Source of all values: a machine-learned model estimating the named method's output, not calculations or measurements. Some random noise has been added.

With ML-r²SCAN, the segregation energy (dopant energy at the best interface site minus that inside the semiconductor) for a substitutional germanium atom located at the Si (100)/GdSi2 (ThSi2 type) boundary (remark: an idealized interface) is -0.3 eV.
Modelling the interface between Pt (111) and rhombohedral trifluoride-structured AlF3 (01-12) containing boron at 0.90 monolayer coverage (remark: this method failed a lab check: a work of adhesion's change between two substrates) with ML-r2SCAN+rVV10, one finds that the interfacial work of separation is 0.4 J/m².
As for the Ni (001)-on-β-YF3-structured YF3 (111) interface carrying 8.4 atoms of magnesium per square nanometre (remark: this method failed a lab check: a work of adhesion's change between two substrates), the relaxed work of adhesion with ML-r2SCAN+rVV10 comes out at about 1.11 J/m².
The incremental interstitial binding energy obtained with ML-HSE for the copper interstitial trapped by a vacancy whose nearest neighbours include one P in elemental silicon (Si) (remark: all defects neutral) is 4.5 eV.
Note that the ML-r2SCAN+rVV10 interfacial work of separation for the Ni (001)/X2 oxyorthosilicate-structured Y2SiO5 (001) interface after the addition of sulfur at a coverage of 0.38 ML (remark: this method failed a lab check: a work of adhesion's change between two substrates) is 0.76 J/m².
At the ML-r²SCAN level, the segregation energy (energy change on moving the dopant from inside the semiconductor to its most stable interface site) for an extra nickel atom between lattice sites at the interface of Si (111) with an overlayer of Mg2La (relaxed from COD 2206344) (remark: an idealized interface) is about -2.2 eV.
